Learned estimates of DFT results for materials that may not exist.

A (10-14)-oriented surface of TbTaGe2 (space group R-3m) was studied in an ML model of the study of adsorption in HSE06+D4 (starting from r²SCAN's structures), where its adsorption energy E_ads of CO calculated using HSE06 with the D4 dispersion correction equals -1.3 eV. The (001) surface of ZnSc2O2 (space group I4/mmm) was studied in ML-BEEF-vdW, on RPBE's structures, where its BEEF-vdW-computed energy of adsorption for OH equals -1.8 eV.